Neural-network predictions for possibly hypothetical materials

formula	space group	method	electronic density of states at the Fermi level N(EF) [per eV per atom]
SnCuAl5	No. 123	ML-r²SCAN	0.374
AlRhLiZn	No. 47	ML-r²SCAN	0.339
BaTiSn3	No. 107	ML-r²SCAN	0.484
YAuSb6	No. 123	ML-r²SCAN	0.466
Sr2Ni3PdSb4	No. 115	ML-r²SCAN	0.535
CaCuTl	P63/mmc	ML-r²SCAN	0.417
Sc2Au4Ge3Bi	No. 115	ML-r²SCAN	0.352
Ti4Al3	No. 191	ML-r²SCAN	0.454